Task: estimate the ML-r2SCAN result for Pt3Zr2Sc (P-3m1, No. 164).
Answer: colour CIELAB (L*) 77.1